According to ML-r2SCAN with HSE06 band edges, Ni4B3 on F-terminated diamond(110) (remark: this method failed a lab check) has an electron barrier of 1.0 eV.
At the ML-r2SCAN+U level, Na2Ni(H2P2Se7)2·2H2O(001) surface (P-1) (from the bulk band edges) shows an ionization energy of 5.6 eV.